Estimates, from a fitted model

For each compound: ML-estimated average volume per atom [Å^3]; ML-estimated polycrystalline bulk modulus [GPa]; ML-estimated melting point [K]
K2CuH2C4N4O, 15.1 16.1 590
K3Ta2HTiO13, 14.3 46.7 1031
NdH4C6N1.98Cl0.02O7, 11.2 26.3 684
ErKS2O8, 13.5 45.0 1161
Fe0.98Mn0.02F2, 12.2 102 1343
Tl8Sb21In19Sn4S68, 25 27.1 901
Mg6Cr2HN6, 10.9 116 1785
Sn4Zn8Dy16Sr17Se57, 26 46.1 1452
PtTi2Sr4O10 (Cmce), 13.1 125 1886
NiBa, 29 29.2 1007
GaLiSiS4, 21 36.9 1157
CsCuH5S3O2N5, 14.1 14.8 479
MgSc2C2, 13.9 122 2046
Rh4Cr4Fe, 13.2 206 1626
MoCu2K6F16, 15.3 30.1 855
ZrSn2Cu2, 18.2 100 1291